{"compound": "ordered Hf0.75Ti0.25O2", "space_group": "P-1, No. 2", "system": "Cd substitutional on Hf (Cd_Hf)", "method": "ML-r²SCAN with HSE06 band edges", "remark": "further charges may be stable", "transition level above valence band (+1/0) [eV]": 0.78}